Sc2PtAg (space group P4/mmm) | ML-r²SCAN | bulk/shear modulus ratio: 3.0